Properties predicted by machine learning for materials that may not exist (not calculations).

According to ML-r2SCAN+rVV10, W$_{0.44}$La$_{0.26}$B$_{0.18}$Si$_{0.12}$O$_{2.22}$ glass (remark: a learned potential made the glass) has a mass density of 5.3 g/cm³.
According to ML-r2SCAN+rVV10, Si$_{0.81}$Zr$_{0.13}$W$_{0.06}$O$_{2.06}$ glass (remark: a learned potential made the glass) has a mass density of 2.8 g/cm³.
At the ML-r2SCAN+rVV10 level, Sn$_{0.53}$Ga$_{0.29}$Zn$_{0.18}$O$_{1.675}$ glass (remark: a learned potential made the glass) shows a mass density of 6.2 g/cm³.
According to ML-r2SCAN meta-GGA, glassy Co$_{57}$Hf$_{29}$Nb$_{10}$Si$_4$ (remark: a learned potential made the glass) has a mass density of 11.1 g/cm³.
At the ML-r2SCAN+rVV10 level, Ge$_{27}$Se$_{45}$Te$_{28}$ glass (remark: a learned potential made the glass) shows a mass density of 4.7 g/cm³.
At the ML-r2SCAN+rVV10 level, amorphous Zr68Si32 oxide (remark: a learned potential made the glass) shows a mass density of 4.4 g/cm³.
At the ML-r2SCAN meta-GGA level, amorphous Ni60Ti29P11 (remark: a learned potential made the glass) shows a mass density of 7.1 g/cm³.
According to ML-r2SCAN+rVV10, Ga$_{56}$S$_{41}$Se$_3$ glass (remark: a learned potential made the glass) has a mass density of 4.2 g/cm³.
At the ML-r2SCAN+rVV10 level, Ga$_{22}$Ge$_{25}$Si$_{53}$ glass (remark: a learned potential made the glass) shows a mass density of 4.4 g/cm³.
At the ML-r2SCAN+rVV10 level, Lu$_{0.39}$Ta$_{0.36}$Al$_{0.25}$O$_{1.86}$ glass (remark: a learned potential made the glass) shows a mass density of 7.6 g/cm³.
At the ML-r2SCAN+rVV10 level, Ta$_{0.53}$Si$_{0.27}$P$_{0.2}$O$_{2.365}$ glass (remark: a learned potential made the glass) shows a mass density of 5.1 g/cm³.
According to ML-r2SCAN meta-GGA, amorphous Pt73Ti25Mo2 (remark: a learned potential made the glass) has a mass density of 13.8 g/cm³.